1. K2SnRh2O6 (space group No. 164): ML-r2SCAN+SOC spin-orbit-induced spin splitting in the valence band 0.00 meV
2. Rb5Y2Si4O13F (space group No. 11): ML-r2SCAN+SOC spin-orbit-induced spin splitting in the valence band 0.00 meV
3. KMgGaF6 (space group No. 163): ML-r2SCAN+SOC spin-orbit-induced spin splitting in the valence band 0.00 meV
4. Sn3(As2O7)2 (space group No. 204): ML-r2SCAN+SOC spin-orbit-induced spin splitting in the valence band 0.00 meV
5. Fr3Cd2Br2Cl5 (space group No. 139): ML-r2SCAN+SOC spin-orbit-induced spin splitting in the valence band 0.00 meV
6. BaMnO2Br (space group No. 63): ML-r2SCAN+SOC spin-orbit-induced spin splitting in the valence band 0.00 meV
7. Rb2K2CdSb2 (space group No. 166): ML-r2SCAN+SOC spin-orbit-induced spin splitting in the valence band 0.00 meV
8. MgSi9SnGe15O51 (space group I4/mcm): ML-r2SCAN+SOC spin-orbit-induced spin splitting in the valence band 0.00 meV